Surrogate-model predictions for real and hypothetical materials (not simulated directly):

A Te-on-Cd antisite in Cd4 S3 Te1 [I-42m] (optimal growth conditions for forming the defect) was studied in ML-r2SCAN+rVV10 with HSE06 band edges (remark: further charges may be stable), where its defect formation energy at mid-gap equals 1.76 eV.

Within ML-r2SCAN with HSE06 band edges, a Zr-on-Hf antisite in Be3 Hf1 N6 Zr2 [C2/m] (optimal growth conditions for forming the defect) (remark: further charges may be stable) is found to have a defect formation energy at mid-gap of 0.01 eV.

Er replacing Ca in Ca4 F2 O7 Si2 [P2_1/c] (optimal growth conditions for forming the defect) was studied in ML-r2SCAN with HSE06 band edges (remark: further charges may be stable), where its defect formation energy at mid-gap equals -0.91 eV.

Within an ML model of the study of a defect (r2SCAN, against HSE06's band edges), Si replacing Hf in Hf1 O3 Zn1 [R3c] (remark: further charges may be stable) is found to have a ΔE_f of the defect at midgap under optimal growth conditions for its formation of 1.99 eV.

Within an ML model of the study of a defect (r2SCAN, against HSE06's band edges), interstitial H in CdTe [F-43m] (remark: further charges may be stable) is found to have a ΔE_f of the defect at midgap under optimal growth conditions for its formation of 1.86 eV.

Within ML-r2SCAN with HSE06 band edges, an interstitial H atom in Si [Fd-3m] (optimal growth conditions for forming the defect) (remark: further charges may be stable) is found to have a defect formation energy at mid-gap of 2.14 eV.

Eu replacing Zn in Se1 Te1 Zn2 [P-4m2] (optimal growth conditions for forming the defect) was studied in ML-r2SCAN+rVV10 with HSE06 band edges (remark: further charges may be stable), where its defect formation energy at mid-gap equals 1.64 eV.

La replacing vanadium in N3 Sr2 V1 [C2/c] (optimal growth conditions for forming the defect) was studied in ML-r2SCAN with HSE06 band edges (remark: further charges may be stable), where its defect formation energy at mid-gap equals 3.50 eV.

Mg replacing Cu in Cu1 Ga1 Se4 Zn2 [P-42m] was studied in an ML model of the study of a defect (r2SCAN+rVV10, against HSE06's band edges) (remark: further charges may be stable), where its ΔE_f of the defect at midgap under optimal growth conditions for its formation equals 0.34 eV.

N replacing S in Hg1 Mg3 S4 [P-43m] was studied in an ML model of the study of a defect (r2SCAN, against HSE06's band edges, with one trapped carrier's self-interaction removed) (remark: further charges may be stable), where its ΔE_f of the defect at midgap under optimal growth conditions for its formation equals 3.74 eV.

Within an ML model of the study of a defect (r2SCAN, against HSE06's band edges), an interstitial H atom in As4 Be1 Cd1 Ge2 [I-4] (remark: further charges may be stable) is found to have a ΔE_f of the defect at midgap under optimal growth conditions for its formation of 1.79 eV.

Within ML-r2SCAN with HSE06 band edges, Cr replacing Si in Ge2 O6 Si1 [C2/c] (optimal growth conditions for forming the defect) (remark: further charges may be stable) is found to have a defect formation energy at mid-gap of 1.00 eV.

Mg replacing Na in Na2 S1 [Fm-3m] (optimal growth conditions for forming the defect) was studied in ML-r2SCAN with HSE06 band edges (remark: further charges may be stable), where its defect formation energy at mid-gap equals -0.60 eV.

Interstitial O in Ag2 O11 Te4 [Pmmn] (optimal growth conditions for forming the defect) was studied in ML-r2SCAN with HSE06 band edges (remark: further charges may be stable), where its defect formation energy at mid-gap equals 1.71 eV.

Li replacing Mg in Ba1 Ca1 Mg1 P2 [Cmc2_1] (optimal growth conditions for forming the defect) was studied in ML-r2SCAN with HSE06 band edges (remark: further charges may be stable), where its defect formation energy at mid-gap equals 0.42 eV.

Within ML-r2SCAN+rVV10 with HSE06 band edges, B replacing S in S1 Se1 W1 [P-6m2] (optimal growth conditions for forming the defect) (remark: further charges may be stable) is found to have a defect formation energy at mid-gap of 1.80 eV.